Surrogate-model predictions for possibly hypothetical materials (not first-principles results).

With ML-r2SCAN+rVV10 on a learned potential's paths, we obtain for Ag vacancy migration in AgZnSeI (Pmma) (ion charge: 1, path: the easiest) an E_m of 0.28 eV.
Calculations on Mg_i diffusion in Ba2MgS3 (Pnma) (ion charge: 2, path: the easiest) with ML-HSE06 on a learned potential's paths yield an E_m of 0.75 eV.